Learned estimates of DFT results for known or invented materials

We ran ML-r²SCAN on a learned potential's paths on Al vacancy diffusion in ordered Al1.75Ga0.25S3 [C2/c] (ion charge: 3, path: the easiest) and found that its activation barrier for hopping is 1.0 eV. We ran ML-r²SCAN+rVV10 with HSE06 band edges on an Al-on-Sn substitution in ZnSnAs2 (zinc tin arsenide) [I-42d] (remark: further charges may be stable) and found that its (−/0) charge transition level above the VBM is 0.0 eV.